Machine-learning estimates, not calculations

P63/mmc K3P(0001) on Fd-3m MgAl2O4(111) / ML-predicted r2SCAN+rVV10 / work of separation 2.1 J/m^2
ThGe (100)/BaNb₄O₆ (001) junction / ML-predicted r2SCAN+rVV10 / work of separation 2 J/m^2
R-3m LiPb(01-12) on Pca21 HfO2(110) / ML-predicted r2SCAN+rVV10 (remark: this method failed a lab check: work of separation) / work of separation 1.6 J/m^2
CuAu₃ (100)/NbRuSb (110) junction / ML-predicted r2SCAN+rVV10 (remark: this method failed a lab check: work of separation) / work of separation 2.8 J/m^2
Ag₃PS₄ (100)/BaTiF₆ (112̄0) junction / ML-predicted r2SCAN+rVV10 / work of separation 0.2 J/m^2
interface between Na (110) and HfSiO₄ (100) / ML-predicted r2SCAN+rVV10 (remark: this method failed a lab check: a work of adhesion's change between two substrates) / work of separation 0.7 J/m^2
MgAg (110)/Cu₂S (101) junction / ML-predicted r2SCAN+rVV10 (remark: this method failed a lab check: work of separation) / work of separation 1.2 J/m^2
La₂BiO₂ (101)/SbI₃ (011̄2) junction / ML-predicted r2SCAN+rVV10 (remark: this method failed a lab check: work of separation) / work of separation 1.3 J/m^2
Im-3m Mo(100) on P63/mmc Os(10-10) / ML-predicted r2SCAN+rVV10 / work of separation 5.8 J/m^2
Y₃Ge₅ (011)/BaMoO₃ (100) junction / ML-predicted r2SCAN+rVV10 / work of separation 2.4 J/m^2
Pd (100)/Zr₃AlN (010) junction / ML-predicted r2SCAN+rVV10 / work of separation 5.3 J/m^2
ZrSi (010)/ZrW₂ (100) junction / ML-predicted r2SCAN+rVV10 / work of separation 4.5 J/m^2
WSe₂ (0001)/RbCl (100) junction / ML-predicted r2SCAN+rVV10 / work of separation 0.2 J/m^2
KPrS₂ (101̄4)/SrF₂ (110) junction / ML-predicted r2SCAN+rVV10 / work of separation 0.7 J/m^2
V₃B₂ (100)/Ba₃V₂O₈ (011̄5) junction / ML-predicted r2SCAN+rVV10 (remark: this method failed a lab check: work of separation) / work of separation 2.2 J/m^2
Ba₂ZnN₂ (101)/Sr₂Ta₂O₇ (010) junction / ML-predicted r2SCAN+rVV10 / work of separation 0.7 J/m^2